Machine-learning estimates, not calculations

| compound | functional | remark | work of separation W_sep [J/m2] |
|---|---|---|---|
| hexagonal C(0001) grown on YPd3(100) | ML-r2SCAN+rVV10 | - | 0.7 |
| PaN(111) grown on SrZnO2(001) | ML-r2SCAN+rVV10 | this method failed a lab check: work of separation | 4 |
| tetragonal MoO2(100) grown on MgO2H2(0001) | ML-r2SCAN+rVV10 | this method failed a lab check: work of separation | 0.5 |
| IrGe4(0001) grown on Er(0001) | ML-r2SCAN+rVV10 | - | 3.7 |
| Fm-3m NdS(100) on R32 Ni3Se2(10-11) | ML-r2SCAN+rVV10 | - | 1.6 |
| SrTiO3(100) grown on HfSe3(101) | ML-r2SCAN+rVV10 | - | 0.5 |
| RbDyO2(0001) grown on InGaO3(10-10) | ML-r2SCAN+rVV10 | - | 0.7 |
| Zr5Ge3(0001) grown on AgScSe2(0001) | ML-r2SCAN+rVV10 | this method failed a lab check: work of separation | 2.5 |
| Nb(110) grown on SrSn(111) | ML-r2SCAN+rVV10 | - | 2 |
| Pbam Y4C5(100) on Fm-3m ErAs(100) | ML-r2SCAN+rVV10 | - | 1.1 |
| BaMoO3(100) grown on ilmenite-type CaSnO3(0001) | ML-r2SCAN+rVV10 | this method failed a lab check: work of separation | 1.3 |
| β-W(100) grown on Ni2Si(001) | ML-r2SCAN+rVV10 | - | 5.1 |
| Ga(010) on MoSi2(101) (molybdenum disilicide structure) | ML-r2SCAN+rVV10 | this method has passed no lab check, and failed one on pairs that react | 2.3 |
| TaB2(10-12) grown on CuRhO2(01-12) | ML-r2SCAN+rVV10 | this method failed a lab check: work of separation | 3.3 |
| CuAu(110) grown on TaB(010) | ML-r2SCAN+rVV10 | - | 3.9 |
| Ti2AlC(0001) grown on RbSmSe2(10-14) | ML-r2SCAN+rVV10 | this method failed a lab check: work of separation | 1.8 |
| Ti2AlN(0001) grown on NbGe2(10-11) | ML-r2SCAN+rVV10 | - | 4 |
| Pt(111) grown on CaAgAs(0001) | ML-r2SCAN+rVV10 | this method failed a lab check: work of separation | 1.8 |
| YScO3(110) grown on Mg2PN3(100) | ML-r2SCAN+rVV10 | - | 1.9 |
| TaSi2(0001) grown on Nb4N5(100) | ML-r2SCAN+rVV10 | - | 2.6 |
| Pt(111) grown on Ba2HfS4(001) | ML-r2SCAN+rVV10 | this method failed a lab check: work of separation | 1.5 |
| MgAu(110) grown on Re(0001) | ML-r2SCAN+rVV10 | - | 2.9 |
| Fm-3m Al(100) on R-3m NaHoS2(10-14) | ML-r2SCAN+rVV10 | this method failed a lab check: work of separation | 0.8 |
| Ru(0001) on ZrSiO4(101) (zircon structure) | ML-r2SCAN+rVV10 | this method failed a lab check: a work of adhesion's change between two substrates | 1.4 |
| V3Si(110) grown on TiC(100) | ML-r2SCAN+rVV10 | - | 3.8 |
| Fm-3m Co2FeAl(100) on Pm-3m PdCu3(100) | ML-r2SCAN+rVV10 | - | 3.3 |
| R32 Ni3Se2(01-12) on P6/mmm TiB2(10-11) | ML-r2SCAN+rVV10 | - | 2 |
| CoSi2(110) grown on Ba4Sb2O(101) | ML-r2SCAN+rVV10 | this method failed a lab check: work of separation | 1.3 |
| LaRh2(110) grown on LaRu2(110) | ML-r2SCAN+rVV10 | - | 3.7 |
| Nb4AlC3(0001) grown on SrGa4(101) | ML-r2SCAN+rVV10 | - | 3.3 |
| rhombohedral GeTe(11-20) grown on Ba3SiO5(112) | ML-r2SCAN+rVV10 | - | 0.4 |
| Fm-3m Th(111) on P6/mmm TaB2(10-11) | ML-r2SCAN+rVV10 | - | 3 |